Surrogate-model predictions

Formula; Method; Remark; Work of separation W_sep [J m-2]
fcc thorium (100)/orthorhombic calcium titanate (010) stack; ML-estimated r2SCAN+rVV10; this method failed a lab check: work of separation; 2.31
tetragonal chromium dioxide (110)/hexagonal tungsten carbide (10-10) stack; ML-estimated r2SCAN+rVV10; -; 1.39
AlB2-type ThNi2 (0001)/tantalum nitride (10-10) [P-6m2] stack; ML-estimated r2SCAN+rVV10; -; 2.9
Pnma Nb2C(100) on Pna21 MgSiN2(100); ML-estimated r2SCAN+rVV10; this method failed a lab check: work of separation; 3.2